Calculated results with some random noise added

formula	symmetry	case	method	remark	result
4H-carborundum	-	P_{Si}–Be_{Si} center	approximate hybrid DFT (HSE06)	-	ε(0/-1) − Ev 0.8 eV
rutile SnO2	P42/mnm	In on Sn's site next to N on O's site	approximate hybrid DFT (HSE06)	In_Sn–N_O(+4) may not be converged	Ec − ε(+4/+3) 1.53 eV
cubic zinc monoselenide	-	V_{Zn}–V_{Se} center	approximate hybrid DFT (HSE06)	-	ε(+1/0) − Ev -0.26 eV
monoclinic ZrO2	P21/c	Sr on Zr's site next to Y on Zr's site	approximate hybrid DFT (HSE06)	-	Eb (positive means attraction) for Fermi level at the conduction band minimum -0.13 eV